{"formula": "CuPd (110) coating on BaO (001)", "xc": "ML-r2SCAN+rVV10", "remark": "this method failed a lab check", "work of separation [J/m²]": 1.08}
{"formula": "Ir (001) coating on TaSi2 (11−21)", "xc": "ML-r2SCAN+rVV10", "remark": "this method failed a lab check", "work of separation [J/m²]": 5.46}
{"formula": "Zn(0001) on Ti-ended TiB2(0001) (aluminium diboride structure)", "xc": "ML-r2SCAN+rVV10", "remark": "this method failed a lab check", "work of separation [J/m²]": 3.62}
{"formula": "Pd (111) coating on Ti-terminated Ti3SiC2 (0001)", "xc": "ML-r2SCAN+rVV10", "remark": "this method failed a lab check", "work of separation [J/m²]": 5.64}
{"formula": "Au (111) coating on HfSi2 (101)", "xc": "ML-r2SCAN+rVV10", "remark": "this method failed a lab check", "work of separation [J/m²]": 2.50}
{"formula": "Sr (111) coating on rutile-structured SiO2 (110)", "xc": "ML-r2SCAN+rVV10", "remark": "this method failed a lab check", "work of separation [J/m²]": 1.78}
{"formula": "K(110) on LaPO4(010) (monazite structure)", "xc": "ML-r2SCAN+rVV10", "remark": "this method failed a lab check", "work of separation [J/m²]": 0.37}
{"formula": "Al (111) coating on CoO-terminated PtCoO2 (01−11)", "xc": "ML-r2SCAN+rVV10", "remark": "this method failed a lab check", "work of separation [J/m²]": 3.16}
{"formula": "Bi (0001) coating on LiYF4 (112)", "xc": "ML-r2SCAN+rVV10", "remark": "this method failed a lab check", "work of separation [J/m²]": 0.20}
{"formula": "Pd (001) coating on Ti-terminated Ti2SnC (0001)", "xc": "ML-r2SCAN+rVV10", "remark": "this method failed a lab check", "work of separation [J/m²]": 5.77}
{"formula": "Al (001) coating on TiSi (110)", "xc": "ML-r2SCAN+rVV10", "remark": "this method failed a lab check", "work of separation [J/m²]": 2.23}
{"formula": "AgMg(110) on Al2SiO5(101) (andalusite structure)", "xc": "ML-r2SCAN+rVV10", "remark": "this method failed a lab check", "work of separation [J/m²]": 0.89}
{"formula": "Ti(0001) on CdF2(111) (fluorite structure)", "xc": "ML-r2SCAN+rVV10", "remark": "this method failed a lab check", "work of separation [J/m²]": 3.22}
{"formula": "Tl (0001) coating on N-terminated MoN (11−20)", "xc": "ML-r2SCAN+rVV10", "remark": "this method failed a lab check", "work of separation [J/m²]": 0.73}
{"formula": "Al3Sc(111) on In2O3(110) (bixbyite structure)", "xc": "ML-r2SCAN+rVV10", "remark": "this method failed a lab check", "work of separation [J/m²]": 1.97}
{"formula": "Ca (001) coating on LaScO3 (010)", "xc": "ML-r2SCAN+rVV10", "remark": "this method failed a lab check", "work of separation [J/m²]": 2.03}
{"formula": "CuZn (110) coating on α-cristobalite-structured SiO2 (101)", "xc": "ML-r2SCAN+rVV10", "remark": "this method failed a lab check", "work of separation [J/m²]": 0.25}
{"formula": "Sr (111) coating on quartz-structured SiO2 (0001)", "xc": "ML-r2SCAN+rVV10", "remark": "this method failed a lab check", "work of separation [J/m²]": 0.22}
{"formula": "Sn (100) coating on Si-terminated La2SiO5 (010)", "xc": "ML-r2SCAN+rVV10", "remark": "this method failed a lab check", "work of separation [J/m²]": 0.54}
{"formula": "Rh (001) coating on BaWO4 (101)", "xc": "ML-r2SCAN+rVV10", "remark": "this method failed a lab check", "work of separation [J/m²]": 0.78}
{"formula": "TiAl (101) coating on NbSi2 (0001)", "xc": "ML-r2SCAN+rVV10", "remark": "this method failed a lab check", "work of separation [J/m²]": 3.99}
{"formula": "Re (0001) coating on diamond-structured C (001)", "xc": "ML-r2SCAN+rVV10", "remark": "this method failed a lab check", "work of separation [J/m²]": 4.19}
{"formula": "K (110) coating on LiF (001)", "xc": "ML-r2SCAN+rVV10", "remark": "this method failed a lab check", "work of separation [J/m²]": 0.19}
{"formula": "AgMg (110) coating on MgF2 (110)", "xc": "ML-r2SCAN+rVV10", "remark": "this method failed a lab check", "work of separation [J/m²]": 0.72}
{"formula": "Rh (111) coating on TiC (110)", "xc": "ML-r2SCAN+rVV10", "remark": "this method failed a lab check", "work of separation [J/m²]": 5.29}
{"formula": "Ag (001) coating on CaCO3 (10−14)", "xc": "ML-r2SCAN+rVV10", "remark": "this method failed a lab check", "work of separation [J/m²]": 0.51}
{"formula": "Ir (111) coating on NaCl (110)", "xc": "ML-r2SCAN+rVV10", "remark": "this method failed a lab check", "work of separation [J/m²]": 0.59}
{"formula": "Mo(110) on RuB2(210) (ruthenium diboride structure)", "xc": "ML-r2SCAN+rVV10", "remark": "this method failed a lab check", "work of separation [J/m²]": 4.55}
{"formula": "Nb (110) coating on Nb-terminated Nb2AlC (0001)", "xc": "ML-r2SCAN+rVV10", "remark": "this method failed a lab check", "work of separation [J/m²]": 4.96}
{"formula": "Rh (111) coating on CaSnO3 (001)", "xc": "ML-r2SCAN+rVV10", "remark": "this method failed a lab check", "work of separation [J/m²]": 1.93}
{"formula": "TiAl (101) coating on NaTaO3 (120)", "xc": "ML-r2SCAN+rVV10", "remark": "this method failed a lab check", "work of separation [J/m²]": 1.51}
{"formula": "Au (111) coating on Ti5Si3 (10−10)", "xc": "ML-r2SCAN+rVV10", "remark": "this method failed a lab check", "work of separation [J/m²]": 3.17}